Estimated by a model fitted to DFT

Pnma Cs2S(100) on R-3c LaAlO3(01-12) by ML-r2SCAN+rVV10 => work of separation 1.12 J/m^2
Ti(10-11) on an Au(110) substrate by ML-r2SCAN+rVV10 => work of separation 4.29 J/m^2